According to ML-r2SCAN+rVV10, tetragonal magnesium fluoride (110) deposited on hexagonal zinc oxide (0001)B, lattice match 2 (remark: this method failed a lab check) has a work of separation of 0.99 J/m².

According to ML-r2SCAN+rVV10, hexagonal tungsten carbide (11-20) deposited on tetragonal silver aluminum sulfide (101) (remark: this method failed a lab check) has a work of separation of 2.03 J/m².

At the ML-r2SCAN+rVV10 level, Pm-3m KTaO3(110) on I-42d AgInTe2(110) (remark: this method failed a lab check) shows a work of separation of 0.54 J/m².

At the ML-r2SCAN+rVV10 level, rhombohedral cadmium chloride (0001) deposited on tetragonal manganese(II) fluoride (100) (remark: this method failed a lab check) shows a work of separation of 0.17 J/m².

According to ML-r2SCAN+rVV10, rhombohedral nickel subsulfide (01-12) deposited on tetragonal zinc tin phosphide (100) (remark: this method failed a lab check) has a work of separation of 1.42 J/m².

According to ML-r2SCAN+rVV10, Fd-3m ScNi2(100) on I-42d CdSiAs2(101) (remark: this method failed a lab check) has a work of separation of 2.52 J/m².

At the ML-r2SCAN+rVV10 level, trigonal tin diselenide (0001) deposited on hexagonal gallium nitride (10-10) (remark: this method failed a lab check) shows a work of separation of 0.54 J/m².

According to ML-r2SCAN+rVV10, cubic cesium tellurium chloride (110) deposited on C54 RuAl2(001) (remark: this method failed a lab check) has a work of separation of 0.71 J/m².

At the ML-r2SCAN+rVV10 level, corundum-type Mg4Nb2O9(0001) deposited on tetragonal AlInP2(001) [zincblende (100)] (remark: this method failed a lab check) shows a work of separation of 1.22 J/m².

According to ML-r2SCAN+rVV10, monoclinic magnesium metavanadate (10-1) deposited on indium monoselenide (0001) (P-6m2) (remark: this method failed a lab check) has a work of separation of 0.21 J/m².

According to ML-r2SCAN+rVV10, C49 zirconium disilicide (001) deposited on rhombohedral sodium bifluoride (01-12) (remark: this method failed a lab check) has a work of separation of 0.40 J/m².

According to ML-r2SCAN+rVV10, t-ZrO2(101) deposited on NaCl-type holmium monosulfide (100) (remark: this method failed a lab check) has a work of separation of 1.57 J/m².

According to ML-r2SCAN+rVV10, tetragonal Hf3Ge(110) deposited on hexagonal Ti2InN(0001), lattice match 2 (remark: this method failed a lab check) has a work of separation of 4.01 J/m².

According to ML-r2SCAN+rVV10, hexagonal yttrium diboride (10-11) deposited on cubic carbon(110), lattice match 3 (remark: this method failed a lab check) has a work of separation of 3.62 J/m².

At the ML-r2SCAN+rVV10 level, cubic tantalum nitride (100) deposited on cubic strontium titanate (110) (remark: this method failed a lab check) shows a work of separation of 1.88 J/m².

According to ML-r2SCAN+rVV10, R-3m Ba2NF(0001) on P41212 TeO2(100) (remark: this method failed a lab check) has a work of separation of 1.22 J/m².

At the ML-r2SCAN+rVV10 level, delafossite PtCoO2(0001) deposited on tetragonal lead titanate (210) (remark: this method failed a lab check) shows a work of separation of 2.91 J/m².

According to ML-r2SCAN+rVV10, cubic potassium bromide (100) deposited on fcc copper(110) (remark: this method failed a lab check) has a work of separation of 0.62 J/m².

According to ML-r2SCAN+rVV10, R-3c Ga2O3(0001) on Pm-3m ScF3(110) (remark: this method failed a lab check) has a work of separation of 1.22 J/m².

At the ML-r2SCAN+rVV10 level, cubic carbon(110) deposited on tetragonal niobium tetratelluride (110) (remark: this method failed a lab check) shows a work of separation of 1.32 J/m².

At the ML-r2SCAN+rVV10 level, rhombohedral copper aluminum oxide (01-12) deposited on α-BaCu2Se2(101), lattice match 2 (remark: this method failed a lab check) shows a work of separation of 0.78 J/m².

According to ML-r2SCAN+rVV10, NaCl-type lanthanum bismuthide (100) deposited on orthorhombic zinc orthostannate (001) [spinel (100)] (remark: this method failed a lab check) has a work of separation of 1.48 J/m².

According to ML-r2SCAN+rVV10, rhombohedral GST124(0001) deposited on cubic titanium nitride (100) (remark: this method failed a lab check) has a work of separation of 0.66 J/m².

At the ML-r2SCAN+rVV10 level, Pm-3m ErMg(100) on Fd-3m Si(100), fit 2 (remark: this method failed a lab check) shows a work of separation of 3.07 J/m².